Properties predicted by machine learning for known or invented materials (not simulated directly)

Compound	Symmetry	Case	Method	Result
Sc₃ZnCa₃S₈	P6̄m2	-	ML-r2SCAN	estimated band gap 0.00 eV
Rb2CaSnO4	I-4	(100) surface	an ML model of the study of adsorption in HSE06 (starting from r²SCAN's structures)	adsorption energy of H by HSE06 -0.08 eV
BBiO₃	P6₃22	(0001) surface	ML-r²SCAN+rVV10	ionization energy 4.94 eV
BaZr8Mn2In3Au4	P2/m	-	ML-r2SCAN	shear modulus 33.4 GPa